Machine-learning estimates, not calculations

formula  functional  remark  work of separation per unit area [J/m2]
R-3m Sr3V2O8(01-12) with a Cmce BaB2Se6(001) overlayer  estimated r2SCAN+rVV10  -  0.41
Pnma CuSbS2(100) with a Cmcm ZrGe2(010) overlayer  estimated r2SCAN+rVV10  this method failed a lab check: work of separation  1.86
P-43m Cu3TaSe4(110) with a P6_3/mcm Zr5Ge3(10-10) overlayer  estimated r2SCAN+rVV10  this method failed a lab check: work of separation  2.04
I4/mcm Fe2B(001) on P42/mnm IrO2(110)  estimated r2SCAN+rVV10  -  3.42
Fddd Sc2Te3(001) with a P6_3mc CuI(10-10) overlayer  estimated r2SCAN+rVV10  -  0.32
R-3m Sb2Te2Se(0001) with a P-3m1 ZrS2(0001) overlayer  estimated r2SCAN+rVV10  -  0.27
Pnnm RuAs2(010) with a P-62m TaN(10-10) overlayer  estimated r2SCAN+rVV10  this method failed a lab check: work of separation  3.34
P4/mmm CuAu(110) on Cmcm CaAg(010)  estimated r2SCAN+rVV10  -  2.21